Surrogate-model predictions

Q: What does estimated r2SCAN+rVV10 give for Fe2B(001) deposited on WO3(001) (remark: this method failed a lab check: work of separation)?
A: The W_sep is 1.35 J/m2.

Q: What does estimated r2SCAN+rVV10 give for Mo2N(001) deposited on Yb(100)?
A: The W_sep is 2.13 J/m2.